Approximate values: calculated results with some random noise added.

Note on Ru(0001) on La-ended La2SiO5(010) (X1 oxyorthosilicate structure): electron barrier with approximate r2SCAN+rVV10 with HSE06 band edges is about 2.63 eV.
The approximate r2SCAN data give the segregation energy (from the interior of Al0.25Ga0.75As) for substitutional N on the As site at the Al₀.₂₅Ga₀.₇₅As/GaAs(001) interface (0.78×10¹⁴ per cm²) as 0.01 eV.
The approximate HSE06 functional places the binding energy (positive if they attract) (between neutral defects) for the Mg–Mg complex (Mg_Hf–Mg_Hf) in monoclinic HfZrO₄ (HZO) (Pc, an ordered alloy) (remark: the host may rearrange around Mg_Hf–Mg_Hf(0); the host may rearrange around Mg_Hf(0)) at about 1.7 eV.
Our approximate HSE06+SOC estimate of the electron barrier from the first layer into the second for the ZnTe/CdS₀.₆₂₅Te₀.₃₇₅ heterojunction (substrate: GaSb(001)) is about -1.5 eV.
The value we adopt for the approximate HSE06 migration barrier (in all three dimensions) of Pt hopping between interstitial positions in zinc-blende ZnSe (F4̄3m, q = 0) is about 0.8 eV.
Based on approximate r2SCAN+rVV10 with HSE06 band edges, the hole barrier from the lower sheet into the upper for a MoO₃/MgAl₂S₄ heterobilayer (remark: unreliable, as it has next to no gap; this method failed a lab check: barrier for holes) is estimated at about 1.65 eV.
Approximate r2SCAN puts the segregation energy at the deepest site for rhodium containing dissolved ruthenium at 550 kelvin at 0.00 eV.
